Machine-learning estimates, not calculations

* tetragonal SrNb$_{4}$O$_{6}$ (001) on a hexagonal LiPd (0001) substrate: ML-r2SCAN+rVV10 interfacial work of separation 1.8 J m⁻²
* L12 NbIr$_{3}$ (111) on a C15 ScNi$_{2}$ (111) substrate: ML-r2SCAN+rVV10 interfacial work of separation 4.9 J m⁻²
* MoSi$_{2}$ (110) covered by Sb (0001): ML-r2SCAN+rVV10 (remark: this method has passed no lab check, and failed one on pairs that react) interfacial work of separation 1.3 J m⁻²
* tetragonal Ti$_{2}$N (210) on a trigonal BaMg$_{2}$Sb$_{2}$ (10$\bar{1}$1) substrate: ML-r2SCAN+rVV10 (remark: this method failed a lab check: work of separation) interfacial work of separation 1.5 J m⁻²
* Sb$_{2}$O$_{3}$ (100) covered by Na (110): ML-r2SCAN+rVV10 (remark: this method failed a lab check: a work of adhesion's change between two substrates) interfacial work of separation 0.4 J m⁻²
* cubic VN (100) on a HfO$_{2}$ (010) [Pbca] substrate: ML-r2SCAN+rVV10 (remark: this method failed a lab check: work of separation) interfacial work of separation 1.4 J m⁻²
* monoclinic As$_{2}$Se$_{3}$ (010) on a cubic Li$_{2}$Se (110) substrate: ML-r2SCAN+rVV10 interfacial work of separation 0.4 J m⁻²
* cubic Li$_{3}$Sb (110) on a cubic ErAuSn (110) substrate: ML-r2SCAN+rVV10 interfacial work of separation 1.8 J m⁻²
* hexagonal Ru (10$\bar{1}$0) on a cubic Cu$_{3}$Au (100) substrate: ML-r2SCAN+rVV10 interfacial work of separation 4.1 J m⁻²
* Fm-3m Ir(111) on Pnma Sr2Si(001): ML-r2SCAN+rVV10 (remark: this method failed a lab check: work of separation) interfacial work of separation 3 J m⁻²
* monoclinic NbTe$_{2}$ (20$\bar{1}$) on a cubic HfN (100) substrate: ML-r2SCAN+rVV10 interfacial work of separation 1.5 J m⁻²
* wolframite InNbO$_{4}$ (010) on an orthorhombic MgTi$_{2}$O$_{5}$ (110) substrate: ML-r2SCAN+rVV10 interfacial work of separation 1.5 J m⁻²